* ScGaSb$_{2}$ (space group C222$_{1}$): ML-r2SCAN+rVV10 (remark: probably metallic, and in good metals electrons carry most of the heat) minimum lattice thermal conductivity 0.61 W/(m K)
* LuAl$_{3}$Mo$_{3}$S$_{8}$ (space group Pma2): ML-r2SCAN minimum lattice thermal conductivity 1.0 W/(m K)